# Output of a DFT surrogate for materials that may not exist (not simulated directly)

- rhombohedral PdPtBi6 (R-3, No. 148): ML-r²SCAN shear modulus 16.2 GPa
- hexagonal Co4Ir2SnGe (P-6m2, No. 187): ML-r²SCAN shear modulus 62 GPa